# Approximate values from a learned model (not simulated directly)

ML-r2SCAN meta-GGA run on BaY3Mn4Co2N5O10 [P-4m2, tetragonal] finished: predicted band gap = 0.00 eV
ML-r2SCAN+rVV10 with HSE06 band edges run on V(110) on Mg-ended KMgF3(001) (cubic perovskite structure) finished: electron barrier = 3.47 eV
ML-r2SCAN meta-GGA run on Hf2NpIn2Ni2Rh2 [Cmmm, orthorhombic] finished: plasma frequency = 2.49 eV
ML-r2SCAN+rVV10 run on Fm-3m Al(111) on Pnma BaCl2(100) (remark: this method failed a lab check) finished: work of separation = 0.32 J/m²